Estimated by a model fitted to DFT

Task: estimate the estimated r²SCAN+rVV10 result for Cu3Sn (001) on TaP (001).
Answer: work of separation W_sep 3.4 J/m²